Surrogate-model predictions for materials that may not exist (not calculations)

Task: estimate the ML model of a dielectric-dependent hybrid + spin-orbit coupling result for β-(AlxGa1−x)2O3 (x = 0.625)/β-(AlxSc1−x)2O3 (x = 0.125) (substrate: β-Ga2O3(−201)) (remark: this method failed a lab check).
Answer: conduction band offset of the second layer with respect to the first layer 0.3 eV

Q: What does an ML model of a dielectric-dependent hybrid + spin-orbit coupling give for PbTiO3/SrZrO3 (substrate: LaInO3(001)) (remark: this method failed a lab check)?
A: The conduction band offset of the second layer with respect to the first layer is 2.1 eV.

Q: What does an ML model of a dielectric-dependent hybrid + spin-orbit coupling give for Sr0.5Pb0.5Sn0.5Ti0.5O3/SrHfxGe1−xO3 (x = 0.25) (substrate: PrLuO3(001)) (remark: this method failed a lab check)?
A: The conduction band offset of the second layer with respect to the first layer is -0.5 eV.

Q: What does an ML model of a dielectric-dependent hybrid + spin-orbit coupling give for KxAg1−xTaO3 (x = 0.5)/KSbO3 (substrate: SrTiO3(001)) (remark: this method failed a lab check)?
A: The conduction band offset of the second layer with respect to the first layer is -2.6 eV.

Q: What does an ML model of a dielectric-dependent hybrid + spin-orbit coupling give for PbZrO3/CaHf0.5Sn0.5O3 on SrTiO3(001) (remark: this method failed a lab check)?
A: The conduction band offset of the second layer with respect to the first layer is 2.2 eV.

Task: estimate the ML model of a dielectric-dependent hybrid + spin-orbit coupling result for β-(AlxGa1−x)2O3 (x = 0.625)/β-AlxIn1−xGaO3 (x = 0.75) (substrate: β-Ga2O3(−201)) (remark: this method failed a lab check).
Answer: conduction band offset of the second layer with respect to the first layer -0.5 eV

Task: estimate the ML model of a dielectric-dependent hybrid + spin-orbit coupling result for β-Al1.25In0.25Ga0.5O3/β-Al0.5In0.25Ga1.25O3 (substrate: β-Al1.5In0.25Ga0.25O3(010)) (remark: this method failed a lab check).
Answer: conduction band offset of the second layer with respect to the first layer -0.5 eV

Q: What does an ML model of a dielectric-dependent hybrid + spin-orbit coupling give for β-Al0.5In0.25Ga1.25O3/β-Al0.75Ga1.25O3 on β-Ga2O3(001) (remark: this method failed a lab check)?
A: The conduction band offset of the second layer with respect to the first layer is 0.4 eV.

Q: What does an ML model of a dielectric-dependent hybrid + spin-orbit coupling give for SrZrxTi1−xO3 (x = 0.5)/PbHfO3 (substrate: KTaO3(001)) (remark: this method failed a lab check)?
A: The conduction band offset of the second layer with respect to the first layer is -0.6 eV.

Q: What does an ML model of a dielectric-dependent hybrid + spin-orbit coupling give for KxNa1−xSbO3 (x = 0.5)/BiInO3 (substrate: PrScO3(001)) (remark: this method failed a lab check)?
A: The conduction band offset of the second layer with respect to the first layer is 2.8 eV.

Q: What does an ML model of a dielectric-dependent hybrid + spin-orbit coupling give for NaSbO3/SrxCa1−xSnO3 (x = 0.5) (substrate: LaAlO3(001)) (remark: this method failed a lab check)?
A: The conduction band offset of the second layer with respect to the first layer is 1.5 eV.

Task: estimate the ML model of a dielectric-dependent hybrid + spin-orbit coupling result for K0.5Ag0.5TaO3/La0.5Bi0.5AlO3 on PbTiO3(001) (remark: this method failed a lab check).
Answer: conduction band offset of the second layer with respect to the first layer 0.7 eV